Estimated by a model fitted to DFT

## InBi(102)/Al(111) interface
ML-predicted r²SCAN+rVV10 results
work of separation: 0.7 J/m²

## CsAgO(101)/Ta3N5(001) interface
ML-predicted r²SCAN+rVV10 results
work of separation: 1.4 J/m²

## Ta2Si(101)/Ru5Si3(010) interface
ML-predicted r²SCAN+rVV10 results
work of separation: 4.9 J/m²

## P-421m BaS3(100) on R-3m TlBiS2(0001)
ML-predicted r²SCAN+rVV10 results
work of separation: 0.5 J/m²